Estimated by a model fitted to DFT

compound & method & remark & result \\
\hline
hexagonal BaAgP(0001)/zinc-blende AlSb(111)B stack & ML-r2SCAN+rVV10 & - & interface separation energy 1.4 J m⁻² \\
RuAl(110) on LaPO4(010) (monazite structure) & ML-r2SCAN+rVV10 & this method failed a lab check: a work of adhesion's change between two substrates & work of interfacial separation per unit area 0.7 J m⁻² \\
NiAs-type RhTe(10-10)/cubic Nb3Al2C(110) stack & ML-r2SCAN+rVV10 & - & interface separation energy 2.8 J m⁻² \\
BN(110) (zinc blende structure) covered by NiAl(110) & ML-r2SCAN+rVV10 & this method failed its lab check & work of interfacial separation per unit area 1.4 J m⁻² \\